Ru₂Si on an α-Ga₂O₃(0001) substrate | ML-r2SCAN with HSE06 band edges (remark: this method failed a lab check) | n-type barrier height 0.89 eV
Pd on a Si(001) substrate | ML-r2SCAN with HSE06 band edges (remark: this method failed a lab check) | n-type barrier height 0.58 eV
Li on a β-Ga₂O₃(001) substrate | ML-r2SCAN with HSE06 band edges (remark: this method failed a lab check) | n-type barrier height -0.26 eV
Ta₅Sb₄ on a BeTe(110) substrate | ML-r2SCAN with HSE06 band edges (remark: this method failed a lab check) | n-type barrier height 1.79 eV
ZrW₂ on a β-Ga₂O₃(100) substrate | ML-r2SCAN with HSE06 band edges (remark: this method failed a lab check) | n-type barrier height 0.23 eV
AuGa₂ on a Si(111) substrate, with segregated Te | ML-r2SCAN with HSE06 band edges (remark: this method failed a lab check) | n-type barrier height 0.47 eV
LaCo₅ on an InAlAs₂(001) substrate | ML-r2SCAN with HSE06 band edges (remark: this method failed a lab check) | n-type barrier height 0.24 eV
MgY on an AlSb(001) substrate | ML-r2SCAN with HSE06 band edges (remark: this method failed a lab check) | n-type barrier height 0.61 eV
HfGe2 on α-Ga2O3(0001) | ML-r2SCAN with HSE06 band edges (remark: this method failed a lab check) | n-type barrier height 0.26 eV
WIr on an InAlP₂(110) substrate | ML-r2SCAN with HSE06 band edges (remark: this method failed a lab check) | n-type barrier height 0.99 eV
α-FeSi₂ on an AlN(101̄0) substrate | ML-r2SCAN with HSE06 band edges (remark: this method failed a lab check) | n-type barrier height 2.22 eV
Sc5Si3 on AlGaAs2(001) | ML-r2SCAN with HSE06 band edges (remark: this method failed a lab check) | n-type barrier height 0.65 eV